ML estimates (not first-principles results)

| Compound | Space group | System | Method | Remark | Result |
|---|---|---|---|---|---|
| YDS | P2₁/c | Rh replacing Y | ML-r2SCAN with HSE06 band edges | further charges may be stable | acceptor level (0/-) above Ev 3.8 eV |
| TiSbW₃Hg | P4/nmm | - | ML-r2SCAN | - | estimated energy gap 0.0 eV |
| magnesium thorium oxide MgThO₃ | R3c | O self-interstitial | ML-r2SCAN with HSE06 band edges | further charges may be stable | donor level (+/0) above Ev 0.8 eV |
| Cd(101̄0)/1L h-BN | - | - | ML-r2SCAN+rVV10 | - | ideal work of separation (unrelaxed) 0.3 J/m² |
| Yb on O-terminated diamond(110) | - | - | ML-r2SCAN | - | energy per unit interface area -3.6 J/m² |
| largely disordered Hf3La on amorphous ZrO2 | - | - | ML-r2SCAN | a learned potential made the glass; this method failed a lab check | effective work function (EWF) 3.5 eV |
| Pnma Sr2Ge(100) on Fddd SrN6(001) | - | - | ML-r2SCAN+rVV10 with HSE06 band edges | - | valence band offset ΔEv (positive if lower in SrN₆) 4.0 eV |
| monoclinic BiScO₃(010) on an orthorhombic Sr₃Sn₂O₇(100) substrate | - | - | ML-r2SCAN+rVV10 | this method failed a lab check | work of separation 1.5 J/m² |
| Cu₆AmO₈Cl | Fm3̄m | - | ML-r2SCAN | - | intraband plasma frequency 0.9 eV |
| aluminum silicide Al₄Si | Im3̄m | - | ML-HSE06 | - | estimated energy gap 0.0 eV |
| SrHf₀.₂₅Zr₀.₇₅O₃/SrZrO₃ heterojunction, (001) orientation, at the in-plane lattice constant of SrTiO₃ | - | - | an ML model of a dielectric-dependent hybrid+SOC | this method failed a lab check | valence band offset ΔEv (positive if lower in SrZrO₃) 0.0 eV |
| BiLuO₃/La₀.₅Y₀.₅Sc₀.₅In₀.₅O₃ heterojunction, (001) orientation, at the in-plane lattice constant of LaAlO₃ | - | - | an ML model of a dielectric-dependent hybrid+SOC | this method failed a lab check | conduction band offset ΔEc (positive if lower in BiLuO₃) 1.8 eV |